monoclinic Ba4Sb2O9 (No. 14) was studied in ML-DFT-r2SCAN, where its bulk modulus equals 83 GPa.

Within ML-DFT-r2SCAN, orthorhombic AlYN (No. 63) is found to have a bulk modulus of 122 GPa.

K2IrTe3O12 (C2/m) was studied in ML-DFT-r2SCAN, where its bulk modulus equals 107 GPa.

Within ML-r2SCAN+rVV10, triclinic Ta2BeRb4Te8 (No. 2) is found to have a bulk modulus of 13.2 GPa.

tetragonal Rh2AgSc3 (No. 123) was studied in ML-DFT-r2SCAN, where its bulk modulus equals 119 GPa.

Within ML-DFT-r2SCAN, triclinic Ni2FeMg3Ge3O12 (No. 2) is found to have a bulk modulus of 148 GPa.

Within ML-r2SCAN+rVV10, SnGeSeS (P21/m) is found to have a bulk modulus of 30.1 GPa.

Within ML-DFT-PBEsol, orthorhombic Nb2ZrB4 (No. 71) is found to have a bulk modulus of 266 GPa.